{"formula": "Cs4Pu3TaS9", "sg": "Fmmm", "case": "(110) surface, from the bulk band edges", "xc": "ML-HSE", "ionisation energy [eV]": 4.22}
{"formula": "ZnGeAsP", "sg": "Cc", "case": "(010) surface, from the bulk band edges", "xc": "ML-HSE", "ionisation energy [eV]": 5.41}
{"formula": "(1 0 0)-oriented LaRbSiS4 surface", "sg": "P21/m", "case": "from the bulk band edges", "xc": "ML-r2SCAN+rVV10", "ionisation energy [eV]": 4.70}
{"formula": "(0 0 1)-oriented TiCa3Pb4O12 surface", "sg": "Cm", "case": "from the bulk band edges", "xc": "ML-HSE", "ionisation energy [eV]": 5.80}
{"formula": "BaVS2(PS4)", "sg": "P21/c", "case": "(001) surface, from the bulk band edges", "xc": "ML-HSE", "ionisation energy [eV]": 6.47}
{"formula": "(0 0 1)-oriented Na5H29I2O24 surface", "sg": "P-1", "case": "from the bulk band edges", "xc": "ML-HSE", "ionisation energy [eV]": 7.04}
{"formula": "(01-12)-oriented Hf7Ca2O16 surface", "sg": "R-3", "case": "from the bulk band edges", "xc": "ML-HSE", "ionisation energy [eV]": 7.33}
{"formula": "MgScInSe3", "sg": "Cmcm", "case": "(131) surface, from the bulk band edges", "xc": "ML-HSE", "ionisation energy [eV]": 5.20}
{"formula": "(2 1 1)-oriented CoPS surface", "sg": "P213", "case": "from the bulk band edges", "xc": "ML-r²SCAN", "ionisation energy [eV]": 5.96}
{"formula": "(1 0 1)-oriented Ta2CdO6 surface", "sg": "Pnma", "case": "from the bulk band edges", "xc": "ML-r²SCAN", "ionisation energy [eV]": 6.82}
{"formula": "(1 0 0)-oriented Zn10Mg2Se3O9 surface", "sg": "C2/c", "case": "from the bulk band edges", "xc": "ML-r²SCAN", "ionisation energy [eV]": 5.73}
{"formula": "(0 0 1)-oriented Cs2ScO8P2 surface", "sg": "P212121", "case": "from the bulk band edges", "xc": "ML-HSE", "ionisation energy [eV]": 6.81}
{"formula": "(0 0 1)-oriented Sc2CoS4 surface", "sg": "I-4", "case": "from the bulk band edges", "xc": "ML-r²SCAN", "ionisation energy [eV]": 6.08}
{"formula": "(10-11)-oriented Y2Ca2Te5 surface", "sg": "P-3m1", "case": "from the bulk band edges", "xc": "ML-r2SCAN+rVV10", "ionisation energy [eV]": 5.14}
{"formula": "(1 0 0)-oriented FeLi2O2 surface", "sg": "C2/m", "case": "from the bulk band edges", "xc": "ML-HSE", "ionisation energy [eV]": 3.39}
{"formula": "(01-18)-oriented TbOCl surface", "sg": "R-3m", "case": "from the bulk band edges", "xc": "ML-r²SCAN", "remark": "4f levels left out", "ionisation energy [eV]": 7.05}